## amorphous S-Se-Ga (39 at.% Se and 5 at.% Ga, balance S)
ML-r2SCAN with HSE06's shift results
remark: a learned potential made the glass; this method failed a lab check
estimated E_g (Tauc): 1.78 eV

## amorphous yttrium zinc oxide (Y₀.₆₈Zn₀.₃₂O₁.₃₄)
ML-r2SCAN with HSE06's shift results
remark: a learned potential made the glass; this method failed a lab check
estimated E_g (Tauc): 4.21 eV

## amorphous Nb78Al22 oxide
ML-r2SCAN with HSE06's shift results
remark: a learned potential made the glass; this method failed a lab check
estimated E_g (Tauc): 4.24 eV

## amorphous SiLaBON (29.7 at.% Si, 5.7 at.% La, 5.3 at.% B, 26.1 at.% O and 33.2 at.% N)
ML-r2SCAN with HSE06's shift results
remark: a learned potential made the glass; this method failed a lab check
estimated E_g (Tauc): 4.72 eV

## amorphous silicon aluminum calcium oxide (Si₀.₇₇Al₀.₁₆Ca₀.₀₇O₁.₈₅)
ML-r2SCAN with HSE06's shift results
remark: a learned potential made the glass; this method failed a lab check
estimated E_g (Tauc): 7.05 eV

## amorphous Sc-doped Al₂O₃ (7 cation % Sc)
ML-r2SCAN with HSE06's shift results
remark: a learned potential made the glass; this method failed a lab check
estimated E_g (Tauc): 5.85 eV

## amorphous silicon aluminum titanium oxide (Si₀.₆₆Al₀.₂₂Ti₀.₁₂O₁.₈₉)
ML-r2SCAN with HSE06's shift results
remark: a learned potential made the glass; this method failed a lab check
estimated E_g (Tauc): 4.61 eV

## amorphous tantalum tungsten niobium oxide (Ta₀.₆₉W₀.₂₃Nb₀.₀₈O₂.₆₁₅)
ML-r2SCAN with HSE06's shift results
remark: a learned potential made the glass; this method failed a lab check
estimated E_g (Tauc): 4.20 eV

## amorphous Se-In-Te-As (12 at.% In, 11 at.% Te and 5 at.% As, balance Se)
ML-r2SCAN with HSE06's shift results
remark: a learned potential made the glass; this method failed a lab check
estimated E_g (Tauc): 1.10 eV

## amorphous silicon calcium magnesium oxide (Si₀.₅₇Ca₀.₃₈Mg₀.₀₅O₁.₅₇)
ML-r2SCAN with HSE06's shift results
remark: a learned potential made the glass; this method failed a lab check
estimated E_g (Tauc): 6.40 eV

## amorphous Al45Si41Pd14 oxide
ML-r2SCAN with HSE06's shift results
remark: a learned potential made the glass; this method failed a lab check
estimated E_g (Tauc): 4.20 eV

## amorphous Se-Te-Mg-Zn (42 at.% Te, 5 at.% Mg and 4 at.% Zn, balance Se)
ML-r2SCAN with HSE06's shift results
remark: a learned potential made the glass; this method failed a lab check
estimated E_g (Tauc): 0.79 eV